# Machine-learning estimates (not first-principles results)

When a (001) slab of tetragonal BiInAg2Te4 (No. 121) (from the bulk band edges) is calculated with ML-HSE06, the ionization energy is 5.2 eV.

When BaZr on amorphous ZrO2 is calculated with ML-r2SCAN (remark: a learned potential made the glass), the unrelaxed work of separation is 2.9 J/m².

We ran ML-r2SCAN with HSE06's shift on Si23Ga15Se62 glass (remark: a learned potential made the glass; this method failed a lab check) and found that its estimated Tauc gap is 2.2 eV.

When orthorhombic MgSrSe2 (No. 62) is calculated with ML-r2SCAN, the formation energy is -1.8 eV/atom.

We ran ML-r2SCAN+rVV10 on Cu3Au(111)/WS2 monolayer and found that its unrelaxed work of separation is 0.7 J/m².

We ran ML-r2SCAN on V(O)^× in hexagonal HgGeO3 (No. 173) (oxygen chemical potential at its upper limit) and found that its formation energy is 2.4 eV.

When TcOF4 (P63/m) is calculated with ML-r2SCAN+rVV10, the estimated band gap is 1.5 eV.

We ran ML-r2SCAN on largely disordered HfPb in contact with HfO2 (remark: a learned potential made the glass; this method failed a lab check) and found that its effective work function is 3.5 eV.